Calculated results with some random noise added

Q: What does approximate hybrid DFT (HSE06) give for the H$_{\mathrm{i}}$–Fe$_{\mathrm{Ga}}$ pair in hexagonal gallium nitride?
A: The transition level ε(1+/0) measured from the VBM is 1.31 eV.

Q: What does approximate hybrid DFT (HSE06) give for Si on Hf's site next to Ta on Hf's site in HfO2 (Pca21)?
A: The pair binding energy (energy released on pairing) for Si$_{\mathrm{Hf}}^{×}$ + Ta$_{\mathrm{Hf}}^{•}$ ⇌ (Si$_{\mathrm{Hf}}$-Ta$_{\mathrm{Hf}}$)$^{•}$ is 0.22 eV.

Q: What does approximate hybrid DFT (HSE06) give for the H$_{\mathrm{i}}$–Mg$_{\mathrm{Al}}$ pair in sapphire (aluminum oxide)?
A: The pair binding energy (energy released on pairing) for neutral defects is 6.74 eV.

Task: estimate the approximate hybrid DFT (HSE06) result for the V$_{\mathrm{C}}$–Al$_{\mathrm{Si}}$ pair in 4H-silicon carbide (P6$_{3}$mc, no. 186).
Answer: transition level ε(1-/2-) measured from the VBM 3.09 eV

Task: estimate the approximate DFT (r2SCAN) result for Ge migration by the interstitial mechanism in TiO2 (I41/amd) (anatase, charge +4).
Answer: 3D migration barrier 1.51 eV

Q: What does approximate hybrid DFT (HSE06) give for the V$_{\mathrm{In}}$–Zn$_{\mathrm{Ga}}$ pair in IGZO (P2/m, no. 10) (ordered arrangement of the alloy atoms) (remark: Zn_Ga–v_In(0) can rearrange into a lower defect; the host may rearrange around Zn_Ga–v_In(0); Zn_Ga–v_In can rearrange into a lower defect; the host may rearrange around v_In(0))?
A: The pair binding energy (energy released on pairing) for neutral defects is 0.41 eV.

Q: What does approximate hybrid DFT (HSE06) give for the Hf$_{\mathrm{Y}}$–Al$_{\mathrm{Y}}$ pair in cubic yttria?
A: The pair binding energy (energy released on pairing) for neutral defects is 0.58 eV.